Learned estimates of DFT results for real and hypothetical materials.

ML-r²SCAN run on Be3 Fe2 (010) in Cmcm, orthorhombic finished: surface energy = 2.40 J m⁻²
ML-r²SCAN run on Mo1 O6 Se1 (101̄) in P2₁/m, monoclinic finished: surface energy = 0.22 J m⁻²
ML-r²SCAN run on Ac3Bi2Te in Immm, (001) surface finished: surface energy = 0.57 J m⁻²
ML-r2SCAN+rVV10 run on Ca1 F19 Ho1 N1 O2 P3 (213̄0) in P3, trigonal finished: surface energy = 0.23 J m⁻²